Machine-learning estimates, not calculations

- PbF₂ (110) (fluorite type)–Au (001) interface: ML-r²SCAN+rVV10 (remark: this method failed a lab check: a work of adhesion's change between two substrates) ideal work of separation 0.57 J/m^2
- D022 NbGa₃ (001)/hexagonal InN (112̄0) interface: ML-r²SCAN+rVV10 (remark: this method failed a lab check: work of separation) ideal work of separation 2.02 J/m^2
- fcc Ag (110)/tetragonal MnGa (001) interface: ML-r²SCAN+rVV10 ideal work of separation 2.7 J/m^2
- orthorhombic V₂B₃ (010)/cubic ZnS (110) interface: ML-r²SCAN+rVV10 (remark: this method failed a lab check: work of separation) ideal work of separation 1.96 J/m^2
- marcasite-type OsSb₂ (010)/rhombohedral GeTe (112̄0) interface: ML-r²SCAN+rVV10 ideal work of separation 0.96 J/m^2
- I4/mmm WSi2(001) on Cmcm Fe3Al2Si4(010): ML-r²SCAN+rVV10 ideal work of separation 2.95 J/m^2
- Cmcm TaB(010) on F-43m AlSb(110): ML-r²SCAN+rVV10 (remark: this method failed a lab check: work of separation) ideal work of separation 3.19 J/m^2
- α-Ti₂Se (100)/SiO₂ (001) [P4₁2₁2] interface: ML-r²SCAN+rVV10 (remark: this method failed a lab check: work of separation) ideal work of separation 2.47 J/m^2
- β-FeSi₂ (010)/rhombohedral InF₃ (101̄4) interface: ML-r²SCAN+rVV10 ideal work of separation 1.58 J/m^2